Ir(001)/NbN(001) interface by ML-r2SCAN+rVV10 (remark: this method failed a lab check) → work of separation 4.0 J/m²
CoSr₃Si₈ (Pm3̄m) by ML-DFT-r2SCAN → phonon-limited resistivity at 300 K 38 μΩ cm
1L WS₂/a-Sc₂Zr₂O₇ interface by ML-r2SCAN with hybrid band edges (remark: a learned potential made the glass; this method failed a lab check) → electron barrier 1.9 eV
CaNb2O6 (Fm-3m), (221) surface, from the bulk band edges by ML-DFT-HSE06 → ionization energy 7.7 eV
Ni6GeSi (Fm-3m), (111) surface by ML-DFT-PBEsol → work function 5.0 eV
Na2UNbO4 (P63mc) by ML-DFT-r2SCAN → mean lattice thermal conductivity with one isotope of each element at 300 K by the Boltzmann equation in r2SCAN 12 W/(m K)
ErMnMg (Imma), (001)-oriented surface by ML-DFT-r2SCAN → surface energy 1.2 J/m2
SbGa₂S₄ (Imma) by ML-r2SCAN+rVV10 → bulk modulus 55 GPa
Rh₂Pd (I4/mmm), (001)-oriented surface by an ML model of the study of adsorption in HSE06 (starting from r2SCAN's structures) → adsorption energy of H by HSE06 -0.5 eV
Mg in contact with Cd₂SeTe(001) by ML-DFT-r2SCAN → interface energy -0.9 J/m²
MgTi5Ga7 (Imm2) by ML-DFT-r2SCAN → estimated band gap 0.0 eV
SrGeF₆ (Fm3̄m) by ML-DFT-r2SCAN → hole mass 9 m_e
Nb₆Fe₂C (P6̄2m) by ML-DFT-r2SCAN → phonon-limited resistivity at 300 K 77 μΩ cm
crystalline V3Ag on amorphous ZrO2 with 7 O/nm² between them by ML-DFT-r2SCAN (remark: a learned potential made the glass; this method failed a lab check) → effective work function 3.8 eV
Bi₁₄Mo₅O₃₆ (C2), niobium-on-molybdenum substitution (Nb_Mo), in the growth environment that most promotes this defect by ML-r2SCAN with HSE06 band edges (remark: further charges may be stable) → formation energy with Fermi level in mid gap 0.8 eV
magnesium aluminum oxynitride glass (Mg₀.₅₆Al₀.₄₄O₀.₇₇₁N₀.₃) by ML-DFT-HSE06 (remark: a learned potential made the glass) → estimated gap with tail states 3.4 eV
PbZrO₃/Sr₀.₅Pb₀.₅Zr₀.₅Ti₀.₅O₃ interface grown on SrSnO₃(001) by an ML model of a dielectric-dependent hybrid+SOC (remark: this method failed a lab check) → electron barrier from the first layer into the second -0.1 eV
spinel AgIn₅S₈, magnesium-on-indium substitution (Mg_In), in the growth environment that most promotes this defect by ML-r2SCAN with HSE06 band edges (remark: further charges may be stable) → formation energy with Fermi level in mid gap 0.6 eV
Li3CdVO5 (P-1) by ML-DFT-r2SCAN → estimated band gap 3.2 eV
Ba₉Sr₃La₄Fe₈O₃₀ (P1), (110)-oriented surface by ML-r2SCAN+U → surface energy 1.0 J/m2
SiC(110) [F4̄3m] covered by cubic LaNi₂(111) by ML-r2SCAN+rVV10 (remark: this method failed a lab check) → work of separation 3.0 J/m²
YIn₃ in contact with Si(111), with segregated Pt by ML-DFT-r2SCAN → interface energy 0.0 J/m²
ErRh₃Si₂ (Cccm) by ML-DFT-r2SCAN → shear modulus 93 GPa
B₀.₇₉Ta₀.₂₁Ox glass by ML-DFT-r2SCAN (remark: a learned potential made the glass) → static dielectric constant 6.4